crystal, method, remark, E [GPa]
amorphous Zr55La35Sc10 oxynitride with 15% N, ML-r²SCAN+rVV10, a learned potential made the glass, 111
amorphous Al60Si17Zr15Hf8 oxide, ML-r²SCAN+rVV10, a learned potential made the glass, 133
amorphous Si18As43Se39, ML-r²SCAN+rVV10, a learned potential made the glass, 17
amorphous Al0.48P0.38B0.14O1.253N0.418, ML-r²SCAN+rVV10, a learned potential made the glass, 117